Properties predicted by machine learning (not calculations)

We ran ML-r²SCAN shifted to the HSE06 gap on germanium(II) selenide (No. 19) and found that its real part of the refractive index for E ∥ c at 589 nm is 4.22. When Ni$_5$Ta$_4$ (No. 139) is calculated with ML-DFT (r2SCAN), the R(550 nm) is 54.5 %. We ran ML-r²SCAN+rVV10 shifted to the HSE06 gap on Ca6Sn4I15Br5 (I41/a) and found that its Δn (long-wavelength limit) is 0.050. When La14Mg9Si28Ni22Ge (Pmmm) is calculated with ML-DFT (r2SCAN), the Im ε$_{inter}$ at ħω = 0.75 eV is 36.9. We ran ML-hybrid DFT (HSE06) on strontium yttrium niobate (No. 225) and found that its estimated smallest valence-to-conduction band separation at the same k-point is 4.62 eV. When TaAlY$_3$S$_7$ (No. 173) is calculated with ML-DFT (r2SCAN), the phonon band centre is 218 cm^-1. When Mg$_2$ZnAs$_2$ (No. 164) is calculated with ML-r²SCAN+rVV10, the electron effective mass along c is 0.30 m₀. We ran ML-r²SCAN+U on barium copper niobate (No. 164) (absolute temperature 300 K) and found that its Wigner coherence term as a percentage of total κ$_L$ is 14.1.